Read every value below as a machine-learned estimate of what the stated method would give, not as a calculation or measurement. Some random noise has been added.

The entry for vanadium at an interstitial site at an interface site in the Sr (fcc)/Ge(111) stack (remark: an idealized interface) records the surrogate r2SCAN interfacial dopant segregation energy as about -1.23 eV.
For a system consisting of Sc (hcp) on Ge(001) with a single Zr interstitial at the interface (remark: an idealized interface), the surrogate r2SCAN interface segregation energy (lowest-energy interface site minus semiconductor bulk site) is -1.3 eV.
Our surrogate r2SCAN+rVV10 estimate of the relaxed interfacial work of separation for HfO2(-111) (baddeleyite structure) covered first with 2.3e14 atoms/cm² of F and then with Pd(001) (remark: this method failed a lab check: a work of adhesion's change between two substrates) is 1.56 J/m².
Going by surrogate HSE06, the defect binding energy (pair and separate parts all uncharged, positive means bound) for β-Si3N4 with Mg substituting for Si sitting right next to one Au atom in an interstitial position should be 2.0 eV.
For the nearest-neighbour pair of Bi occupying one Se site and interstitial Cr in ZnSe, the neutral-pair binding energy at the surrogate HSE06 level of theory is 2.42 eV.
For the segregation energy (minimum dopant energy over interface sites minus its energy within the semiconductor) of Sb on the Si sublattice where Cr meets SiGe(110) (remark: an idealized interface), surrogate r2SCAN yields -0.58 eV.
For an extra Pt atom between lattice sites paired with the Ce monovacancy at nearest-neighbour distance in fluorite CeO2, the surrogate HSE06 binding energy (drop in energy from two distant neutral defects to one neutral pair) is 6.19 eV.
If surrogate HSE06 is used for Hf at an interstitial site added to a monovacancy with two Sb substituted in its first shell in Si (Fd-3m), the resulting capture energy (drop in energy on adding one neutral interstitial to the neutral cluster) is 2.51 eV.
For the segregation energy (energy change on moving the dopant from inside the semiconductor to its most stable interface site) for the CuAl2 (relaxed from COD 9012196)/Si(001) heterointerface hosting a single Ru interstitial (remark: an idealized interface), the surrogate r2SCAN value is -2.5 eV.
When an extra N atom between lattice sites trapped at the B monovacancy in BN (P63/mmc) is treated with surrogate HSE06, the association energy (energy released on pairing, with all species neutral) is about 6.1 eV.
For the Ag(111)/pseudobrookite-type Ta3N5(110) stack with Zr impurities at 6.2e14 cm⁻² between the layers (remark: this method failed its lab check), the relaxed separation energy per unit area expected from surrogate r2SCAN+rVV10 is 2.1 J/m².
For the Mn interstitial immediately neighbouring the O_i defect in silicon, we find the surrogate HSE06 pair stabilization energy (energy saved by combining two neutral defects into a neutral complex) to be 0.3 eV.
At the surrogate r2SCAN level, the relaxed adhesion energy (work per area to split the interface, minimized over which surface keeps the impurity) for the Rh(111)/baddeleyite-type HfO2(001) stack with Cl at an areal density of 12.6 nm^-2 between the layers (remark: not checked against measurements) is 0.5 J/m2.
